Learned estimates of DFT results for known or invented materials (not first-principles results):

## tetragonal MgAs4(100) on a zircon-type NbBO4(110) substrate, coincidence cell 2
ML-r2SCAN+rVV10 with HSE06 band edges results
Ev(MgAs4) - Ev(NbBO4): 3.5 eV

## P63/mmc CaIn2P2(0001) on Pna21 BeSiN2(010)
ML-r2SCAN+rVV10 with HSE06 band edges results
Ev(CaIn2P2) - Ev(BeSiN2): 2.9 eV

## F-43m ScPdSb(100) on P4/nmm LaOF(001)
ML-r2SCAN+rVV10 with HSE06 band edges results
Ev(ScPdSb) - Ev(LaOF): 4.1 eV

## tetragonal InGaP2(100) [zincblende (110)] on an orthorhombic Ca2SiO4(100) substrate
ML-r2SCAN+rVV10 with HSE06 band edges results
Ev(InGaP2) - Ev(Ca2SiO4): 2.1 eV

## hexagonal WS2(0001) on a cubic Si(111) substrate, coincidence cell 2
ML-r2SCAN+rVV10 with HSE06 band edges results
Ev(WS2) - Ev(Si): -0.1 eV

## R-3c AlF3(01-12) on Pm-3m BaSnO3(110), fit 2
ML-r2SCAN+rVV10 with HSE06 band edges results
Ev(AlF3) - Ev(BaSnO3): -3.2 eV

## orthorhombic AlInN2(010) [wurtzite (10-10)] on a P-AuBr(001) substrate
ML-r2SCAN+rVV10 with HSE06 band edges results
Ev(AlInN2) - Ev(AuBr): -0.2 eV

## SiO2(001) (P41212) on a tetragonal Ba4Sb2O(001) substrate, coincidence cell 2
ML-r2SCAN+rVV10 with HSE06 band edges results
Ev(SiO2) - Ev(Ba4Sb2O): -5.2 eV

## wolframite InNbO4(010) on an orthorhombic PdSe2(001) substrate
ML-r2SCAN+rVV10 with HSE06 band edges results
Ev(InNbO4) - Ev(PdSe2): -2.4 eV

## Fm-3m BaS(100) on Cmcm Sr3Sn2O7(100)
ML-r2SCAN+rVV10 with HSE06 band edges results
Ev(BaS) - Ev(Sr3Sn2O7): 1.1 eV

## R-3 ZnTiO3(10-14) on Fm-3m LiF(100), fit 2
ML-r2SCAN+rVV10 with HSE06 band edges results
Ev(ZnTiO3) - Ev(LiF): 2.0 eV

## tetragonal La2Pd2O5(100) on a rhombohedral NaHF2(01-12) substrate
ML-r2SCAN+rVV10 with HSE06 band edges results
Ev(La2Pd2O5) - Ev(NaHF2): 4.9 eV

## orthorhombic Sc2S3(001) on a tetragonal ZnCN2(110) substrate
ML-r2SCAN+rVV10 with HSE06 band edges results
Ev(Sc2S3) - Ev(ZnCN2): 1.1 eV

## tetragonal PbTiO3(100) on an orthorhombic LaScO3(100) substrate
ML-r2SCAN+rVV10 with HSE06 band edges results
Ev(PbTiO3) - Ev(LaScO3): 0.8 eV

## P63mc CdS(11-20) on Pnnm RuAs2(001)
ML-r2SCAN+rVV10 with HSE06 band edges results
Ev(CdS) - Ev(RuAs2): -1.2 eV

## rock-salt NaI(100) on a hexagonal MoTe2(0001) substrate
ML-r2SCAN+rVV10 with HSE06 band edges results
Ev(NaI) - Ev(MoTe2): -1.1 eV